{"compound": "Si(100) (Fd-3m) with a MgMoN₂(10-12) (P6₃/mmc) overlayer", "method": "ML-r2SCAN+rVV10 with HSE06 band edges", "barrier height for holes going from MgMoN₂ to Si [eV]": 0.28}